Crystal & Symmetry & System & Method & Remark & Result \\
\hline
C13H22O & P-1 & - & ML-r2SCAN+rVV10 and HSE06 & - & static dielectric constant κ 3.62 \\
La8ZrAl4Ni5Ir6 & P4mm, tetragonal & - & ML-r2SCAN & - & modulus of rigidity (G) 33.4 GPa \\
Lu2CuMnO6 & P2_1/c, monoclinic & - & ML-r2SCAN+U+rVV10 & - & predicted bandgap 1.08 eV \\
ZrNb5 & F-43m & - & ML-r2SCAN & without LO-TO splitting & highest optical phonon frequency at Γ 239 cm^-1 \\
β-CaB4O7 & - & Y(O) center & ML-r2SCAN with HSE06 band edges & further charges may be stable & (0/1-) acceptor level above the valence band 5.30 eV \\
Zr4Cu3Ga & Pmm2 & - & ML-r2SCAN & - & formation enthalpy -0.27 eV per atom \\
NaxAg1−xTaO3 (x = 0.5)/CaZrxTi1−xO3 (x = 0.75) heterostructure, (001) orientation, at the in-plane lattice constant of BiScO3 & - & - & an ML model of a dielectric-dependent hybrid with spin–orbit coupling & this method failed a lab check & conduction band offset (CaZr0.75Ti0.25O3 relative to Na0.5Ag0.5TaO3) 0.63 eV \\
amorphous Si70Te24Mg6 oxide & - & - & ML-r2SCAN+rVV10 & a learned potential made the glass & mass density 3.18 g/cc \\
Cr2Mo3Pd2 & I4/mmm, tetragonal & (112) surface & ML-r2SCAN & - & work function 4.20 eV \\
KLaGeSe4 & P21 & - & ML-HSE06 & - & electronic dielectric constant 5.16 \\
Zr4VZn3 & P4/mmm, tetragonal & - & ML-r2SCAN & - & formation enthalpy -0.23 eV per atom \\
In2Ti4O11 & C2/c & - & ML-r2SCANh & without LO-TO splitting & highest optical phonon frequency at Γ 840 cm^-1 \\